Task: estimate the ML-r2SCAN+U+rVV10 result for F6 Si1 Zn1 [R-3, #148].
Answer: effective mass of electrons 0.56 m_0

Task: estimate the ML-DFT-r2SCAN result for Cd1 Li4 O8 Si2 Sr1 [Pbcm, #57].
Answer: effective mass of electrons 0.55 m_0

Task: estimate the ML-DFT-r2SCAN result for Ba2 Mn1 O6 Ti1 [R-3m, #166].
Answer: effective mass of electrons 5.0 m_0

Q: What does ML-r2SCAN+rVV10 give for MnH3Br [Pnma]?
A: The effective mass of electrons is 2.16 m_0.

Task: estimate the ML-r2SCAN+rVV10 result for Ag1 Br6 Li1 Mg2 [R3, #146].
Answer: effective mass of electrons 0.32 m_0

Task: estimate the ML-r2SCAN+rVV10 result for O6 P2 Pr1 Tl1 [P21/c, #14].
Answer: effective mass of electrons 1.52 m_0

Task: estimate the ML-r2SCAN+rVV10 result for C9H10BF4NO2 [P-1, #2].
Answer: effective mass of electrons 5.9 m_0

Q: What does ML-DFT-r2SCAN give for H3 O8 Rb1 Se2 [P21/c, #14]?
A: The effective mass of electrons is 0.67 m_0.

Q: What does ML-DFT-r2SCAN give for Mg2 O4 Pt1 [I-42d, #122]?
A: The effective mass of electrons is 1.30 m_0.

Q: What does ML-r2SCAN+rVV10 give for Cr1 F1 Se1 [P3m1, #156]?
A: The effective mass of electrons is 1.22 m_0.

Q: What does ML-r2SCAN+rVV10 give for As2 O3 Sr6 [R-3c, #167]?
A: The effective mass of electrons is 0.28 m_0.

Task: estimate the ML-r2SCAN+rVV10 result for CsYGeS4 [P21].
Answer: effective mass of electrons 1.25 m_0

Q: What does ML-r2SCAN+U give for Ca1 La1 Mo2 O8 [I-4, #82]?
A: The effective mass of electrons is 4.4 m_0.

Task: estimate the ML-DFT-r2SCAN result for Ag2 Ge1 S4 Sr1 [I-42m, #121].
Answer: effective mass of electrons 0.234 m_0

Task: estimate the ML-r2SCAN+U result for CaZn4Fe10O16 [Cm].
Answer: effective mass of electrons 0.57 m_0

Q: What does ML-DFT-r2SCAN give for Ba1 H1 I1 O1 [Pnma, #62]?
A: The effective mass of electrons is 0.39 m_0.

Q: What does ML-r2SCAN+U give for Cs2KUCl6 [Fm-3m]?
A: The effective mass of electrons is 1.02 m_0.

Q: What does ML-DFT-r2SCAN give for BeSiPON3 [P21/m]?
A: The effective mass of electrons is 0.70 m_0.

Task: estimate the ML-r2SCAN+U result for Ba2NiIr4O10Cl2 [P-1].
Answer: effective mass of electrons 4.5 m_0

Task: estimate the ML-DFT-r2SCAN result for Th3As2N2 [R-3m].
Answer: effective mass of electrons 0.53 m_0

Task: estimate the ML-DFT-r2SCAN result for Gd4 O7 S3 Si2 [Ibca, #73].
Answer: effective mass of electrons 5.3 m_0

Q: What does ML-r2SCAN+rVV10 give for Ga1 N6 P3 [P-1, #2]?
A: The effective mass of electrons is 0.85 m_0.

Q: What does ML-r2SCAN+rVV10 give for B2 Mo3 S9 [P-3m1, #164]?
A: The effective mass of electrons is 0.86 m_0.

Q: What does ML-DFT-r2SCAN give for Ca2 Na2 Np1 O6 [C2/m, #12]?
A: The effective mass of electrons is 19.9 m_0.